Output of a DFT surrogate for known or invented materials:

O in the Al matrix (T = 500 K) | ML-r2SCAN | free energy of segregation to grain boundaries -0.34 eV
Na in the Al matrix (T = 500 K) | ML-r2SCAN | free energy of segregation to grain boundaries -0.82 eV